# Predictions of a model fitted to DFT for materials that may not exist (not calculations)

We ran ML-r²SCAN, quasi-harmonic to first order on Sc6Ni16Si7 G-phase and found that its mean linear thermal expansion coefficient at room temperature from r2SCAN is 10 ppm/K. We ran ML-DFT (r2SCAN) on Cu8N in Fm-3m, cubic and found that its formation energy from the elements is 0.1 eV atom⁻¹. When zirconium at the platinum position (ZrPt) in Rb2PtSe2 in Immm, orthorhombic is calculated with ML-r²SCAN+rVV10 with HSE06 band edges (remark: further charges may be stable), the (+/0) CTL above the VBM is 1.3 eV. When SrGeV2O8 in P-3, trigonal is calculated with ML-DFT (r2SCAN), the shear modulus μ is 35 GPa. When a β-AlIn0.5Ga0.5O3/β-Al1.25In0.5Ga0.25O3 heterostructure grown on β-Al0.75Ga1.25O3(010) is calculated with an ML model of a dielectric-dependent hybrid+SOC (remark: this method failed a lab check), the valence-band offset (first layer minus the second layer) is 0.1 eV. When a (001) slab of Mn3Ga4 in I4/mmm, tetragonal is calculated with ML-DFT (LDA), the surface energy γ is 1.6 J m-2. When monolayer PdSe2 on Ta2Se is calculated with ML-r²SCAN+rVV10 with HSE06 band edges (remark: this method failed a lab check), the barrier height ΦBn is 0.6 eV. We ran ML-DFT (r2SCAN) on a crystalline ScTaC2/Al2O3 gate stack (remark: a learned potential made the glass) and found that its unrelaxed work of adhesion is 1.7 J m-2. We ran ML-DFT (r2SCAN) on YNi2Ge2 in Pbcm, orthorhombic and found that its estimated bandgap is 0.0 eV. When TiNbPdAu in P4mm is calculated with ML-DFT (r2SCAN), the formation energy from the elements is -0.4 eV atom⁻¹. When CrSnO4 in C2/m, monoclinic is calculated with ML-r²SCAN+U and HSE06, the high-frequency dielectric constant is 5.8. We ran ML-DFT (r2SCAN) on a (10-11) slab of Ta2O3 in R-3, rhombohedral and found that its surface energy γ is 1.2 J m-2. When an antimony-on-gallium antisite defect (SbGa) in AlIn3Ga9Sb12As in Pmm2, orthorhombic (growth conditions giving the lowest defect formation energy) is calculated with ML-r²SCAN+rVV10 with HSE06 band edges (remark: further charges may be stable), the ΔHf (EF = E_VBM + Eg/2) is 1.3 eV. When Cs2NiSe2 in Immm is calculated with ML-r²SCAN+rVV10 (remark: without LO-TO splitting), the maximum zone-center phonon frequency (no LO-TO splitting) is 251 cm^-1. We ran ML-r²SCAN+rVV10 on Ag2H26C26S5 in P63/m and found that its estimated bandgap is 1.9 eV. When amorphous As21Ge20Si10Te49 is calculated with ML-r²SCAN+D3 (remark: a learned potential made the glass), the E_form is 0.1 eV atom⁻¹. We ran ML-DFT (r2SCAN) on Ag2BeGeS4 in I-4, tetragonal and found that its lattice contribution to the thermal conductivity at room temperature (directional average, single isotope per element, r2SCAN + BTE) is 1.0 W/(m K). We ran ML-r²SCAN+U and PBEsol+U on MgTa2O6 (magnesium tantalate) in Cc, monoclinic and found that its static dielectric constant is 46. When glassy P2O5/Al2O3-doped SiO2 (11 mol% P2O5 and 5.2 mol% Al2O3) is calculated with ML-DFT (r2SCAN) (remark: a learned potential made the glass), the low-frequency dielectric constant is 4.0. We ran ML-hybrid DFT (HSE06) on Pr3Si2S8Cl in C2/c (remark: 4f levels left out) and found that its estimated bandgap is 3.7 eV. When matlockite-type PbBrF(001) on a tetragonal CuInSe2(110) substrate is calculated with ML-r²SCAN+rVV10 with HSE06 band edges, the valence-band offset (film minus the substrate) is -2.3 eV. We ran ML-DFT (r2SCAN) on a (111) slab of RhP (rhodium monophosphide) in Pnma, orthorhombic and found that its surface energy γ is 1.1 J m-2. We ran an ML model of a dielectric-dependent hybrid+SOC on a Ba0.5Pb0.5Ti0.75Ge0.25O3/AgSbO3 heterostructure grown on AgTaO3(001) (remark: this method failed a lab check) and found that its conduction-band offset (second layer minus the first layer) is -2.0 eV. When glassy Al2O3-SnO2-Ga2O3-In2O3 (27 mol% Al2O3, 15.9 mol% Ga2O3 and 15.9 mol% In2O3, balance SnO2) is calculated with ML-r²SCAN+rVV10 (remark: a learned potential made the glass), the mass per unit volume is 5.4 g cm⁻³.